Output of a DFT surrogate for possibly hypothetical materials

[ML-r2SCAN] B₂MgMn₃ [P6₄22, No. 181]: electron-phonon resistivity at 300 K = 62 uOhm cm
[ML-r2SCAN] AlCu₆Ga [P6̄m2, No. 187]: electron-phonon resistivity at 300 K = 5.2 uOhm cm
[ML-r2SCAN] AgAuHg [P3m1]: electron-phonon resistivity at 300 K = 8.0 uOhm cm
[ML-PBEsol with spin–orbit coupling] Al₂Sn₂Th₃ [Cmcm, No. 63]: electron-phonon resistivity at 300 K = 71 uOhm cm
[ML-r2SCAN] C₅Ta₆ [C2/m, No. 12]: electron-phonon resistivity at 300 K = 27.7 uOhm cm
[ML-PBEsol] Fe4Pd5 [P63/mcm]: electron-phonon resistivity at 300 K = 6.1 uOhm cm
[ML-r2SCAN] MnFeTe4 [P2/m]: electron-phonon resistivity at 300 K = 75 uOhm cm
[ML-r2SCAN] MgCu [Pm-3m]: electron-phonon resistivity at 300 K = 3.68 uOhm cm
[ML-r2SCAN] Al₃Ga₄Pd [R3, No. 146]: electron-phonon resistivity at 300 K = 19.0 uOhm cm
[ML-PBEsol with spin–orbit coupling] B₁₁Nb₇Ti₃W [I4/mmm, No. 139]: electron-phonon resistivity at 300 K = 15.5 uOhm cm
[ML-r2SCAN] AgAs₈Cu₇Sc₁₆ [Pmmn, No. 59]: electron-phonon resistivity at 300 K = 86 uOhm cm
[ML-r2SCAN] AsAuHfSi [P4/nmm, No. 129]: electron-phonon resistivity at 300 K = 22.1 uOhm cm